## Sc2Si2O7 (Fd-3m), N on O's site, in the growth that favours it most
ML-r2SCAN with HSE06 band edges results
remark: further charges may be stable
energy of defect formation with the Fermi level at the gap centre: 1.65 eV

## BiAlB2O6 (R-3), Br_O center, in the growth that favours it most
ML-r2SCAN with HSE06 band edges results
remark: further charges may be stable
energy of defect formation with the Fermi level at the gap centre: 3.83 eV